Predictions of a model fitted to DFT for materials that may not exist.

Compound  Space group  Method  Result
rhombohedral ReMgO3  R3c, no. 161  ML-r2SCAN and HSE06  electronic permittivity 6.02
tetragonal TlY2SrRbSe5  I-42d, no. 122  ML-r2SCAN meta-GGA  electronic permittivity by r2SCAN 6.22
KNbOBr4  C2  ML-r2SCAN and r2SCAN+rVV10  electronic permittivity 4.12
orthorhombic Cd4SeS3  Pmn21, no. 31  ML-HSE06 hybrid DFT  electronic permittivity 5.30
orthorhombic LaBaO2Cl  Cmcm, no. 63  ML-r2SCAN meta-GGA  electronic permittivity by r2SCAN 3.45
orthorhombic HfSc2O5  Cmcm, no. 63  ML-r2SCAN meta-GGA  electronic permittivity 3.86
monoclinic Sc2MoO6  P21/c, no. 14  ML-r2SCAN meta-GGA  electronic permittivity by r2SCAN 5.37
Fr4KRbYb2F12  Cm  ML-HSE06 hybrid DFT  electronic permittivity 2.16
monoclinic Gd4Li3Na3Te9  P21/m, no. 11  ML-HSE06 hybrid DFT  electronic permittivity 6.61
tetragonal BiFe3Sc12O24  P41212, no. 92  ML-HSE06 hybrid DFT  electronic permittivity 4.32
monoclinic SrMo2O16P4  P21/c, no. 14  ML-r2SCAN+U and HSE06  electronic permittivity 3.01
tetragonal SbZn3Hf3Br21  P4212, no. 90  ML-PBE0  electronic permittivity 3.47